* Ga in the Ru matrix (T = 400 K): ML-r²SCAN free energy of segregation to grain boundaries -0.5 eV
* Ga in the W matrix (T = 450 K): ML-r²SCAN free energy of segregation to grain boundaries -1.0 eV
* Br in the Mo matrix (T = 900 K): ML-r²SCAN free energy of segregation to grain boundaries -1.7 eV
* Hg in the Ag matrix (T = 900 K): ML-r²SCAN free energy of segregation to grain boundaries -0.1 eV
* Mo in the Ni matrix (T = 750 K): ML-r²SCAN free energy of segregation to grain boundaries -0.3 eV
* I in Al at 650 K: ML-r²SCAN free energy of segregation to grain boundaries -1.8 eV
* N in the Pt matrix (T = 600 K): ML-r²SCAN free energy of segregation to grain boundaries -0.4 eV
* Ge in the Cu matrix (T = 550 K): ML-r²SCAN free energy of segregation to grain boundaries -0.4 eV
* O in the Co matrix (T = 600 K): ML-r²SCAN free energy of segregation to grain boundaries -1.0 eV
* Rh in the Cu matrix (T = 650 K): ML-r²SCAN free energy of segregation to grain boundaries -0.1 eV
* Ga in the Cu matrix (T = 400 K): ML-r²SCAN free energy of segregation to grain boundaries -0.2 eV
* Ga in the Cu matrix (T = 700 K): ML-r²SCAN free energy of segregation to grain boundaries -0.2 eV
* Re in the Cu matrix (T = 700 K): ML-r²SCAN free energy of segregation to grain boundaries -0.3 eV
* Rh in the Cu matrix (T = 500 K): ML-r²SCAN free energy of segregation to grain boundaries -0.1 eV
* Zr in the Rh matrix (T = 750 K): ML-r²SCAN free energy of segregation to grain boundaries -0.5 eV
* Be in the Cu matrix (T = 500 K): ML-r²SCAN free energy of segregation to grain boundaries -0.4 eV
* Te in the Pd matrix (T = 600 K): ML-r²SCAN free energy of segregation to grain boundaries -0.5 eV
* S in the Cu matrix (T = 400 K): ML-r²SCAN free energy of segregation to grain boundaries -1.0 eV
* Mg in the Ag matrix (T = 550 K): ML-r²SCAN free energy of segregation to grain boundaries -0.1 eV
* Ba in the Co matrix (T = 650 K): ML-r²SCAN free energy of segregation to grain boundaries -2.2 eV
* Ta in Al at 450 K: ML-r²SCAN free energy of segregation to grain boundaries -0.3 eV
* O in the Pt matrix (T = 750 K): ML-r²SCAN free energy of segregation to grain boundaries -0.5 eV
* Ti in the Co matrix (T = 550 K): ML-r²SCAN free energy of segregation to grain boundaries -0.4 eV
* Cd in the Ti matrix (T = 550 K): ML-r²SCAN free energy of segregation to grain boundaries -0.3 eV